This document contains no calculations or measurements, only machine-learned estimates of what each named method would give. Some random noise has been added.

The defect-pair binding energy (all species neutral, positive for attraction) obtained with surrogate HSE06 for the first-neighbour pair formed by the Be_Si substitutional defect and an extra Sc atom between lattice sites in SiGe is 2.1 eV.
Our surrogate HSE06 estimate of the interstitial trapping energy (energy before capture minus energy after, neutral charge states throughout) for an interstitial C atom attached to a single Se3V defect in Ge (Fd-3m) is 1.5 eV.
Checked the surrogate HSE06 binding energy for the nearest-neighbour configuration of Co at an interstitial site and a single N atom replacing Si in Si (Fd-3m) (remark: all defects neutral) and got 1.9 eV.
Next is substitutional La on the Si site immediately neighbouring interstitial Zn in Si, where surrogate HSE06 puts the defect-pair binding energy (all species neutral, positive for attraction) at 2.76 eV.
Result for the 1NN complex of one Zr atom in place of a host Ge atom with an extra Co atom between lattice sites in SiGe, ordered as zinc blende (the real alloy is random), surrogate HSE06 level, neutral-pair binding energy: 1.74 eV.
Surrogate HSE06 puts the pair binding strength (energy by which the neutral pair lies below its separate neutral constituents) for one W atom in place of a host Ge atom and vanadium on the Ge sublattice in adjacent positions in the SiGe (F-43m) lattice at 1.0 eV.
Surrogate HSE06 binding energy (drop in energy from two distant neutral defects to one neutral pair) for a single Mg atom replacing Ge and one La atom in place of a host Ge atom on neighbouring sites in germanium: 2.3 eV.
At the surrogate HSE06 level, the defect-defect binding energy for a single C interstitial immediately neighbouring an interstitial Ti atom in silicon (remark: all defects neutral) is 1.4 eV.
For a single C2N2V defect in Ge (Fd-3m), the total binding energy (neutral cluster relative to all its separate neutral parts, positive if bound) at the surrogate HSE06 level of theory is 3.7 eV.
The neutral-pair binding energy (positive when the pair is more stable than its separate neutral parts) for the Mg_Si substitutional defect with Br at a site normally held by Ge as its nearest neighbour in SiGe, ordered as zinc blende (the real alloy is random), according to surrogate HSE06, is 3.2 eV.
The surrogate HSE06 value of the interstitial binding energy (relative to the existing neutral cluster and a distant neutral interstitial, positive if bound) for Ag at an interstitial site added to a vacancy whose nearest neighbours include one Ge in silicon is about 4.2 eV.
System: a monovacancy with four Al substituted in its first shell in germanium after capturing the B interstitial; functional: surrogate HSE06; neutral-interstitial binding energy: 4.5 eV.
For a single Ag interstitial held at the Mg4V cluster in germanium, the capture energy (drop in energy on adding one neutral interstitial to the neutral cluster) at the surrogate HSE06 level of theory is 2.9 eV.
